Estimates, from a fitted model

For each compound: ML-estimated Vickers hardness H_V [HV]; ML-estimated room-temperature thermal conductivity [W/(m K)]
Pr<sub>3</sub>Ga<sub>5</sub>O<sub>12</sub>: 1300 6.4
Fe<sub>0.6</sub>Rh<sub>0.4</sub>As<sub>2</sub>: 900 7.8
YIrC: 800 13
TaNbMoTi: 400 30
Ta<sub>0.6</sub>Nb<sub>0.4</sub>P<sub>0.83</sub>: 1100 13
GaB<sub>6</sub>: 2500 24
Al2InP3: 636 17
Pd<sub>3</sub>Sn<sub>4</sub>: 360 27
Pt<sub>5</sub>Ir: 100 42
Al<sub>1.94</sub>Sn<sub>0.06</sub>Cu: 791 80
trigonal Zn<sub>2</sub>Bi<sub>2</sub>Te<sub>2</sub>Se<sub>3</sub> [P-3m1]: 100 0.77
Al0.02B0.98P: 2700 210
Zn<sub>0.63</sub>Co<sub>0.37</sub>Cr<sub>2</sub>O<sub>4</sub>: 1400 6.6
ordered ZrSi<sub>0.5</sub>Ge<sub>0.5</sub>: 1000 22
Sn<sub>4</sub>PbO<sub>3</sub>: 220 7.4
YbWSn<sub>4</sub>: 310 10
Ga<sub>2.019</sub>Ir<sub>0.012</sub>Fe<sub>0.98</sub>Ru<sub>0.962</sub>Pd<sub>0.027</sub>: 534 13
Sr3SnC2: 250 2.0
orthorhombic HoCrB<sub>4</sub> [Pbam]: 2500 13
LaSrTlS<sub>3</sub>: 180 1.0
Mg<sub>3</sub>Ta<sub>5</sub>Ni<sub>9</sub>N<sub>9</sub>: 1000 13
Ti<sub>2</sub>Ru: 527 30
Rh0.978Ru0.026Pt0.006Co0.006B0.1P0.9: 1000 6.6
GdPt<sub>2</sub>C<sub>2</sub>: 603 12